At the ML model of the study of adsorption in HSE06 (starting from r²SCAN+rVV10's structures) level, the (110) surface of U4NbTe4 (I4/m) shows an adsorption energy E_ads of CO calculated with the HSE06 hybrid functional of -1.23 eV.
At the ML-RPBE level, the (0001) surface of Ni2AsSe2 (P63/mmc) shows an Ead of H using RPBE of 0.75 eV.
According to ML-r2SCAN, a (10-10)-oriented HfTi2NbN2 surface (P63/mmc) has an energy of adsorption of OOH (r²SCAN meta-GGA) of 1.32 eV.
At the ML-r2SCAN level, a (112)-oriented Ta3W3B8 surface (Pmm2) shows a DFT-r2SCAN adsorption energy of atomic sulfur of -2.13 eV.
According to an ML model of the study of adsorption in HSE06 (starting from r²SCAN's structures), a (310)-oriented BaCu3O4 surface (P42/n) has a fluorine adsorption energy calculated with the HSE06 hybrid functional of -0.07 eV.
At the ML model of the study of adsorption in HSE06 (starting from r²SCAN's structures) level, a (311)-oriented Mg6AlO8 surface (Fm-3m) shows an adsorption energy E_ads of H2O calculated with the HSE06 hybrid functional of -1.65 eV.
According to an ML model of the study of adsorption in HSE06+D4 (starting from r²SCAN+D4's structures), a (10-10)-oriented MAX-phase V2GeC surface has a HSE06+D4 adsorption energy of hydrogen of -0.09 eV.
At the ML-r2SCAN level, the (011) surface of YAg2 (Imma) shows an energy of adsorption of NH3 (r²SCAN meta-GGA) of -1.04 eV.
According to ML-RPBE, a (100)-oriented CaLaGe3 surface (Fddd) has an Ead of H using RPBE of -0.16 eV.
According to ML-r2SCAN, a (0001)-oriented MgFe3 surface (R-3m) has a DFT-r2SCAN adsorption energy of atomic chlorine of -2.17 eV.
At the ML-RPBE level, the (212) surface of Ca4FeSn8 (Pmm2) shows an Ead of H using RPBE of -0.04 eV.
At the ML model of the study of adsorption in HSE06 (starting from r²SCAN's structures) level, a (10-10)-oriented Y2Ni12Si7 surface (P-6) shows a hydrogen adsorption energy calculated with the HSE06 hybrid functional of -0.84 eV.
At the ML model of the study of adsorption in HSE06+D4 (starting from r²SCAN's structures) level, a (10-10)-oriented Co7Ni surface (P-6m2) shows an E_ads of OH (HSE06+D4) of -0.66 eV.
According to an ML model of the study of adsorption in HSE06 (starting from r²SCAN's structures), the (100) surface of RaSrZrSnO6 (F-43m) has a hydrogen adsorption energy calculated with the HSE06 hybrid functional of 0.13 eV.
At the ML-BEEF-vdW, on RPBE's structures level, a (110)-oriented La2Co2Pb surface (P4/mbm) shows an O adsorption energy (BEEF-vdW) of -1.96 eV.
At the ML model of the study of adsorption in HSE06+D4 (starting from r²SCAN's structures) level, a (201)-oriented Ba5YO6 surface (C2/m) shows a HSE06+D4 adsorption energy of hydrogen of -0.67 eV.